# ML estimates for materials that may not exist (not simulated directly)

| Compound | Symmetry | Case | Functional | Remark | Result |
|---|---|---|---|---|---|
| ZrRhIr | P6₃/mmc | - | ML-r²SCAN | - | best-axis ρλ 10 ×10⁻¹⁶ Ω m² |
| Ba3BiO6 | P21/c | - | ML-r2SCAN+rVV10 | - | E-modulus 72 GPa |
| Sc₆CrP₂Te₃ | C2/m | - | ML-r2SCAN+rVV10 | - | density of states at the Fermi energy including spin-orbit interaction 0.35 per eV per atom |
| BaAgP₃O₉ | P2₁2₁2₁ | F(O) center, defect formation energy minimized over growth conditions | ML-r2SCAN with HSE06 band edges | further charges may be stable | formation energy in the +1 charge state with the Fermi level at the valence band maximum -0.8 eV |
| Sc₅AlZn₃Ag₂Au | R3m | - | ML-r²SCAN | - | interband ε_2 at 0.5 eV 66 |
| NaMg2AlS4 | I-42m | at 300 K | ML-r²SCAN | - | isochoric heat capacity Cv 1.6 MJ/(m³ K) |
| V-terminated A15-type V₃Si(001)–W(110) interface | - | - | ML-r2SCAN+rVV10 | this method failed a lab check | wetting angle θ 71 ° |
| Pu₅Ga₃C₄ | P4/mbm | - | ML-r²SCAN | - | mean sound speed 2.5 km s⁻¹ |
| Nb2La2Sc3 | Cmmm | - | ML-r²SCAN | - | interband ε_2 at 1.5 eV 30 |
| LiPb₃Os₂O₉ | P6₃/mmc | - | ML-r²SCAN | - | formation energy E_f calculated with spin–orbit coupling (SOC) -1.3 eV atom⁻¹ |
| Ca₃Pd₅Ga | P4/m | - | ML-r²SCAN | - | atomisation energy per atom 4.0 eV atom⁻¹ |
| VNb₂C₂ | Cmc2₁ | - | ML-r²SCAN | - | magnetization M 0.00 μB per atom |
| Ba₂VOF₆ | Cc | - | ML-r2SCAN+U and HSE06 | - | longitudinal g_max 80 mV m/N |
| Pa₈Ru₃Se₉O₄₀ | P2₁2₁2₁ | - | ML-r²SCAN | - | magnetization 0.01 T |
| LaScO₃ | Pnma | - | ML-r²SCAN | - | minimum phonon thermal conductivity 1.5 W m-1 K-1 |
| amorphous Cu57Ta43 oxide | - | - | ML-r2SCAN+rVV10 | a learned potential made the glass | average cation coordination number 5.2 |
| Ba₄La₁₂Mn₂BiTe₆ | Cm | - | ML-r2SCAN+rVV10 | - | elastic modulus c33 56 GPa |
| Sr6InCr(BO3)6 | R-3 | at 300 K | ML-r2SCAN+U | - | frequency at 50% cumulative lattice thermal conductivity 57 cm^-1 |
| Ca₂CrRhO₆ | P2₁/c | - | ML-r2SCAN+U | - | elastic modulus c13 127 GPa |
| La₂PtSn | R3 | - | ML-r²SCAN | - | atomisation energy per atom 5.2 eV atom⁻¹ |
| BaGeWO₆ | P312 | - | ML-r²SCAN | - | effective mass of holes in the c direction 2.3 m0 |
| HfAl₄VB₂Pd₄ | P3m1 | - | ML-r²SCAN | - | interband ε_2 at 0.75 eV 37 |
| NdN(100)/CuInSe₂(101) interface | - | - | ML-r2SCAN+rVV10 | - | minimum atom–atom distance between film and substrate 2.0 Å |
| CrTeS₄ | P2/m | - | ML-r2SCAN+rVV10 | - | specific heat at constant volume at 298 K 0.44 J/g·K |